1. RuAl(110)–ML PbI2 interface: ML-r²SCAN+rVV10 with HSE06 band edges (remark: this method failed a lab check) n-type barrier height 0.7 eV
2. monolayer Sb2Te3 on Pd(110): ML-r²SCAN+rVV10 with HSE06 band edges (remark: this method failed a lab check) n-type barrier height 0.1 eV
3. Sc(10-10)–ML PtTe2 interface: ML-r²SCAN+rVV10 with HSE06 band edges (remark: this method failed a lab check) n-type barrier height 1.3 eV
4. TiTe2–ML SnS interface: ML-r²SCAN+rVV10 with HSE06 band edges (remark: this method failed a lab check) n-type barrier height 1.7 eV
5. Pt3Sn(111)–ML TiS3 interface: ML-r²SCAN+rVV10 with HSE06 band edges (remark: this method failed a lab check) n-type barrier height 0.2 eV
6. Mg(10-10)–ML GaS interface: ML-r²SCAN+rVV10 with HSE06 band edges (remark: this method failed a lab check) n-type barrier height 0.3 eV
7. NbSe2–ML HfSe2 interface: ML-r²SCAN+rVV10 with HSE06 band edges (remark: this method failed a lab check) n-type barrier height 0.9 eV
8. Pd(111)–ML MoTe2 interface: ML-r²SCAN+rVV10 with HSE06 band edges (remark: this method failed a lab check) n-type barrier height 0.9 eV